ML-r2SCAN+U gives CaZnMg2F8 in Cmmm (remark: without LO-TO splitting) an ω_max(Γ) of 529 cm^-1.
ML-r2SCAN+rVV10 predicts that non-crystalline indium hafnium zinc oxide (In0.58Hf0.3Zn0.12O1.59) (remark: a learned potential made the glass) has a Young's modulus E of 115 GPa.
ML-r2SCAN with HSE06 band edges predicts that Au on AlN(000-1) (remark: this method failed a lab check) has an n-SBH of 4.05 eV.
ML-RPBE gives the (11-21) surface plane of ScRuAs in P-62m a sulfur adsorption energy calculated with the RPBE functional of -2.25 eV.
ML-r2SCAN+rVV10 gives the (001) surface plane of La7YLu8Se24 in Cmcm (from the bulk band edges) a VBM depth below vacuum of 5.37 eV.
ML-r2SCAN+rVV10 gives a LaCuO3(01-12)/SiB3(100) junction (remark: this method failed a lab check) a work of separation W_sep of 5.79 J m⁻².
ML-r2SCAN gives Mg6AlIn6Ag3Se16 in C2 a heat of formation of -0.89 eV/atom.
ML-r2SCAN gives Ag2HgCdCl4 in I-42m (remark: without LO-TO splitting) an ω_max(Γ) of 246 cm^-1.
ML-r2SCAN+D3 predicts that non-crystalline Se-Sb-Ge-As (25 at.% Sb, 16 at.% Ge and 8 at.% As, balance Se) (remark: a learned potential made the glass) has a per-atom formation energy of -0.12 eV/atom.
ML-r2SCAN+rVV10 gives the (100) surface of Ag2CdGeTe4 in Pna21 a VBM depth below vacuum of 5.20 eV.
ML-r2SCAN predicts that Co2Ni5Pt in Immm has a ħω_p of 5.90 eV.
ML-r2SCAN+rVV10 with HSE06 band edges predicts that monolayer InSe on IrO2(110) (remark: this method failed a lab check) has an n-SBH of 0.96 eV.
ML-HSE06 predicts that SrZnAsF in P4/nmm has an estimated band gap Eg of 1.47 eV.
ML-r2SCAN predicts that Hf2Pt3Zn in P4mm has a ħω_p of 4.25 eV.
ML-r2SCAN+rVV10 predicts that Yb2Cu3(SeO3)4Br4 in R3 has an effective mass of a hole (m*h) of 7.3 m₀.
ML-r2SCAN predicts that La32N31S in Pm-3m has a compression modulus of 124 GPa.